Surrogate-model predictions

When BaNb₇O₉(001) with a VIr₃(100) overlayer is calculated with ML-r²SCAN+rVV10, the ideal work of separation (W_sep) is 2.07 J/m^2. We ran ML-r²SCAN+rVV10 on RbPrSe₂(10-11) with a Ti₅Se₄(110) overlayer (remark: this method failed a lab check: work of separation) and found that its ideal work of separation (W_sep) is 0.43 J/m^2. We ran ML-r²SCAN+rVV10 on VRh₃(100) with a Nb₃Pt(100) overlayer and found that its ideal work of separation (W_sep) is 5.58 J/m^2. We ran ML-r²SCAN+rVV10 on AuSn₄(001) with a ThRh₃(111) overlayer and found that its ideal work of separation (W_sep) is 2.73 J/m^2. When GeSe(100) with a NbRu(111) overlayer is calculated with ML-r²SCAN+rVV10 (remark: this method failed a lab check: work of separation), the ideal work of separation (W_sep) is 2.79 J/m^2. We ran ML-r²SCAN+rVV10 on MgCu₂(100) with a CoSi(100) overlayer and found that its ideal work of separation (W_sep) is 2.72 J/m^2. We ran ML-r²SCAN+rVV10 on TaMoN(001) with a Nb₆C₅(021) overlayer and found that its ideal work of separation (W_sep) is 1.96 J/m^2. We ran ML-r²SCAN+rVV10 on I4/mmm In(101) on Pm-3m MgAg(100) and found that its ideal work of separation (W_sep) is 1.51 J/m^2. When YPt₂(110) with a Ta₂N(10-10) overlayer is calculated with ML-r²SCAN+rVV10, the ideal work of separation (W_sep) is 3.51 J/m^2. When LaS(100) with a PdCoO₂(01-12) overlayer is calculated with ML-r²SCAN+rVV10, the ideal work of separation (W_sep) is 2.57 J/m^2. When NiSi₂(110) with an YRh₂(110) overlayer is calculated with ML-r²SCAN+rVV10, the ideal work of separation (W_sep) is 3.63 J/m^2. When Ca₂Si(001) with a LaMg₃(100) overlayer is calculated with ML-r²SCAN+rVV10 (remark: this method failed a lab check: work of separation), the ideal work of separation (W_sep) is 1.25 J/m^2. When Ni(111) with a HfSi₂(010) overlayer is calculated with ML-r²SCAN+rVV10, the ideal work of separation (W_sep) is 4.73 J/m^2. We ran ML-r²SCAN+rVV10 on Ca₃WO₆(001) with a FeCo(110) overlayer (remark: this method failed a lab check: work of separation) and found that its ideal work of separation (W_sep) is 1.4 J/m^2. We ran ML-r²SCAN+rVV10 on VTc(110) with a Ta₂Ni(110) overlayer and found that its ideal work of separation (W_sep) is 5.31 J/m^2. When BaO₂H₂(001) with a triclinic HfZrO₄(101) [baddeleyite (-101)] overlayer is calculated with ML-r²SCAN+rVV10, the ideal work of separation (W_sep) is 1.5 J/m^2. When P63/mmc Ti(0001) on P42/mnm TaO2(101) is calculated with ML-r²SCAN+rVV10, the ideal work of separation (W_sep) is 3.71 J/m^2. When P21/m HfSe3(10-1) on F-43m ZnTe(110) is calculated with ML-r²SCAN+rVV10, the ideal work of separation (W_sep) is 0.25 J/m^2. When Ti₂O₃(11-20) with a FeNi(001) overlayer is calculated with ML-r²SCAN+rVV10, the ideal work of separation (W_sep) is 2.78 J/m^2. We ran ML-r²SCAN+rVV10 on ZrMo₂(100) with a Mo(110) overlayer and found that its ideal work of separation (W_sep) is 5 J/m^2. When Ir(110) with a NbRh₃(111) overlayer is calculated with ML-r²SCAN+rVV10, the ideal work of separation (W_sep) is 5.13 J/m^2. When MgB₂(10-10) with a Zr₃AlN(021) overlayer is calculated with ML-r²SCAN+rVV10, the ideal work of separation (W_sep) is 4.86 J/m^2. We ran ML-r²SCAN+rVV10 on Ni(001) on a B-terminated AlB₂(0001) substrate (remark: this method has passed no lab check, and failed one on pairs that react) and found that its separation work is 4.36 J/m^2. When HgIn(11-20) with a LaZn(110) overlayer is calculated with ML-r²SCAN+rVV10, the ideal work of separation (W_sep) is 1.91 J/m^2. We ran ML-r²SCAN+rVV10 on Pt(001) on a MoO₃(100) substrate (remark: this method failed a lab check: a work of adhesion's change between two substrates) and found that its separation work is 0.81 J/m^2. When P63/mmc Ti2AlN(0001) on P3121 BeF2(10-10) is calculated with ML-r²SCAN+rVV10 (remark: this method failed a lab check: work of separation), the ideal work of separation (W_sep) is 1.46 J/m^2. We ran ML-r²SCAN+rVV10 on MgTe₂(100) with an In(110) overlayer (remark: this method failed a lab check: work of separation) and found that its ideal work of separation (W_sep) is 0.56 J/m^2. We ran ML-r²SCAN+rVV10 on Re(0001) on a PbF₂(110) substrate (remark: this method failed a lab check: a work of adhesion's change between two substrates) and found that its separation work is 0.92 J/m^2. When HoTl(110) with a Cu₃Au(110) overlayer is calculated with ML-r²SCAN+rVV10, the ideal work of separation (W_sep) is 2.88 J/m^2. When Sc₅Ge₃(0001) with a Ti₅Se₄(110) overlayer is calculated with ML-r²SCAN+rVV10, the ideal work of separation (W_sep) is 1.69 J/m^2. When Y₂O₃(110) with a Lu₂WO₆(001) overlayer is calculated with ML-r²SCAN+rVV10, the ideal work of separation (W_sep) is 2.45 J/m^2. We ran ML-r²SCAN+rVV10 on YI₃(0001) with a Co₂MnSn(111) overlayer (remark: this method failed a lab check: work of separation) and found that its ideal work of separation (W_sep) is 0.74 J/m^2.